Values estimated by a neural network for possibly hypothetical materials:

formula	space group	case	theory	specific surface energy [J/m^2]
DyPtMn (001) surface	Pnma, #62	-	ML-r2SCAN meta-GGA	1.53
Cs<sub>2</sub>ZnZrS<sub>4</sub> (031) surface	Fddd, #70	-	ML-r2SCAN meta-GGA	0.16
Zr6RhZn5	Immm	(010) surface	ML-r2SCAN+rVV10	1.90
Pt<sub>7</sub>B (11-23) surface	P-6m2, #187	-	ML-r2SCAN meta-GGA	1.59
La<sub>2</sub>Ti<sub>3</sub>VO<sub>10</sub> (101) surface	I-4m2, #119	-	ML-r2SCAN meta-GGA	1.13
FeCu<sub>5</sub>Au<sub>6</sub> (114) surface	Immm, #71	-	ML-r2SCAN meta-GGA	1.18
BaCuSb<sub>2</sub> (010) surface	Cmcm, #63	-	ML-r2SCAN+rVV10	0.68
Ca<sub>2</sub>Ta<sub>3</sub>N<sub>6</sub> (0001) surface	P-31m, #162	-	ML-DFT (PBEsol)	1.31